Learned estimates of DFT results for possibly hypothetical materials (not first-principles results)

Within ML-DFT (r2SCAN), Fe2 Ni1 O6 Si1 (Pbca) is found to have an elastic constant (C11) of 271 GPa.